{"compound": "gallium vanadium oxide (Ga3VO7)", "space_group": "C2, monoclinic", "method": "ML-r2SCAN", "r2SCAN high-frequency relative permittivity": 3.97}
{"compound": "AgGeNbO5", "space_group": "P21/c", "method": "ML-HSE06", "electronic contribution to the dielectric constant": 4.07}
{"compound": "calcium indium aluminum fluoride (CaInAlF6)", "space_group": "C2, monoclinic", "method": "ML-r²SCAN+U and HSE06", "electronic contribution to the dielectric constant": 2.30}
{"compound": "BaAsSe2F", "space_group": "P-1, triclinic", "method": "ML-HSE06", "electronic contribution to the dielectric constant": 5.10}
{"compound": "K10Na5As3P2O20", "space_group": "Cmc21, orthorhombic", "method": "ML-HSE06", "electronic contribution to the dielectric constant": 2.36}
{"compound": "rubidium potassium yttrium chloride (Rb2KYCl6)", "space_group": "Fm-3m, cubic", "method": "ML-HSE06", "electronic contribution to the dielectric constant": 2.42}
{"compound": "Rb35BaLi5Sn7F32", "space_group": "I-4, tetragonal", "method": "ML-r2SCAN", "electronic contribution to the dielectric constant": 3.02}
{"compound": "Mg5Te4S", "space_group": "I-4m2, tetragonal", "method": "ML-r²SCAN and r²SCAN+rVV10", "electronic contribution to the dielectric constant": 4.80}
{"compound": "Cd2Zn2TeS3", "space_group": "C2, monoclinic", "method": "ML-r²SCAN and r²SCAN+rVV10", "electronic contribution to the dielectric constant": 6.11}
{"compound": "Li6Ca6SiGe2Te3", "space_group": "Pmc21, orthorhombic", "method": "ML-r2SCAN", "r2SCAN high-frequency relative permittivity": 9.1}
{"compound": "RbFeF4·H2O", "space_group": "C2/c, monoclinic", "method": "ML-HSE06", "electronic contribution to the dielectric constant": 2.17}
{"compound": "PI3", "space_group": "R-3c", "method": "ML-r²SCAN and r²SCAN+rVV10", "electronic contribution to the dielectric constant": 8.2}
{"compound": "Hf2B2O7", "space_group": "P41212, tetragonal", "method": "ML-r2SCAN", "electronic contribution to the dielectric constant": 4.16}
{"compound": "Be4ZnGe9C5N20", "space_group": "P-1", "method": "ML-r2SCAN", "electronic contribution to the dielectric constant": 4.49}
{"compound": "Mg19CrS20", "space_group": "P42/mmc", "method": "ML-PBEsol+U, on the structure from r²SCAN+U", "electronic contribution to the dielectric constant": 5.20}
{"compound": "lanthanum indium selenide (LaInSe2)", "space_group": "Pnnm, orthorhombic", "method": "ML-r2SCAN", "r2SCAN high-frequency relative permittivity": 10.6}
{"compound": "Hf3Nb3Ge6N17", "space_group": "I4/mmm, tetragonal", "method": "ML-HSE06", "electronic contribution to the dielectric constant": 7.48}
{"compound": "Ca2Sb2O7", "space_group": "Cmc21", "method": "ML-HSE06", "electronic contribution to the dielectric constant": 3.50}
{"compound": "KNa2RhH6", "space_group": "Fmmm", "method": "ML-r2SCAN", "r2SCAN high-frequency relative permittivity": 3.11}
{"compound": "silver gallium selenide (AgGaSe2)", "space_group": "Pna21, orthorhombic", "method": "ML-r2SCAN", "electronic contribution to the dielectric constant": 7.59}
{"compound": "polar Dion–Jacobson phase CsNdNb2O7", "method": "ML-r²SCANh", "electronic contribution to the dielectric constant": 4.04}
{"compound": "Li2Ga2TeSe3", "space_group": "C2", "method": "ML-HSE06", "electronic contribution to the dielectric constant": 5.55}
{"compound": "CsCa2BiSeO3", "space_group": "P-1, triclinic", "method": "ML-HSE06", "electronic contribution to the dielectric constant": 3.76}
{"compound": "zinc aluminum tungsten oxide (Zn4Al6WO16)", "space_group": "I-43m, cubic", "method": "ML-HSE06", "electronic contribution to the dielectric constant": 2.87}